According to ML-r2SCAN+rVV10, CoSi2(111)/single-layer BiOCl has a work of adhesion W_adh for rigid separation of 0.26 J/m2.